Properties predicted by machine learning for real and hypothetical materials (not simulated directly).

At the ML-DFT-r2SCAN level, trigonal Mn2Cu3Ga in P-3m1 shows an imaginary part of the interband dielectric function at 1.5 eV of 18.3.

According to ML-DFT-r2SCAN, orthorhombic ordered Ta0.5Nb0.5W7 in Cmmm has a D(EF) of 0.348 per eV per atom.

At the ML-DFT-r2SCAN level, orthorhombic Ta2MnIn3 in Cmcm shows a magnitude of the spin polarisation of the Fermi-level density of states of 0.3 %.

According to ML-DFT-r2SCAN, orthorhombic Hf2GaB2 in Cmmm has a volume-normalized absorption cross section of a small nanosphere in water (700–1350 nm) of 5.67 μm²/μm³.